Estimates from a network trained on simulations for possibly hypothetical materials.

the indium aluminum sulfide InAlS3 in Cmc21 was studied in ML-r²SCAN+rVV10 (remark: without LO-TO splitting), where its highest optical phonon frequency at Γ equals 455 1/cm.